Machine-learning estimates, not calculations

Fm-3m Al(111)/Fm-3m BaF2(111) interface | ML-estimated r2SCAN+rVV10 (remark: this method failed a lab check: work of separation) | work of separation 0.49 J/m²
P-6m2 WC(10-11)/I41/amd YSi2(101) interface | ML-estimated r2SCAN+rVV10 | work of separation 3.1 J/m²
Fm-3m PrH2(110)/Pm-3m Ti3AlN(110) interface | ML-estimated r2SCAN+rVV10 | work of separation 2.56 J/m²
I4/mmm ZrAl3(001) on R-3m RbTmS2(10-11) | ML-estimated r2SCAN+rVV10 (remark: this method failed a lab check: work of separation) | work of separation 0.76 J/m²
Pm-3m ScRh3(100)/I4/mcm Ta2Si(101) interface | ML-estimated r2SCAN+rVV10 | work of separation 5.36 J/m²
Cmcm TiSi2(010)/Fd-3m ScNi2(100) interface | ML-estimated r2SCAN+rVV10 | work of separation 4.45 J/m²
Pnma TiSi(110)/Cmcm CaAg(010) interface | ML-estimated r2SCAN+rVV10 | work of separation 1.61 J/m²
I-4 Ni3P(110)/P-3m1 CaCd2P2(0001) interface | ML-estimated r2SCAN+rVV10 (remark: this method failed a lab check: work of separation) | work of separation 1.35 J/m²
Fm-3m LaBi(100)/Pm-3m ZrRh3(111) interface | ML-estimated r2SCAN+rVV10 | work of separation 2.47 J/m²
P-6m2 WN(0001)/I-42d CuGaSe2(103) interface | ML-estimated r2SCAN+rVV10 (remark: this method failed a lab check: work of separation) | work of separation 2.73 J/m²
Imm2 Cu2GeTe3(101) on R-3m CsICl2(01-12) | ML-estimated r2SCAN+rVV10 (remark: this method failed a lab check: work of separation) | work of separation 0.32 J/m²
P-62m Pt2Ge(11-21) on Immm Na2PtO2(001) | ML-estimated r2SCAN+rVV10 (remark: this method failed a lab check: work of separation) | work of separation 0.88 J/m²
P6/mmm YCu5(10-10) on Im-3m Na(100) | ML-estimated r2SCAN+rVV10 | work of separation 1.22 J/m²
P4/mmm TiAl(101)/I4/mcm TiSb2(101) interface | ML-estimated r2SCAN+rVV10 | work of separation 2.31 J/m²
Fm-3m YSb(100)/P4/mmm NbRu(101) interface | ML-estimated r2SCAN+rVV10 | work of separation 2.37 J/m²
Pm-3m Fe4N(110) on I4/mcm Co2B(211) | ML-estimated r2SCAN+rVV10 | work of separation 4.7 J/m²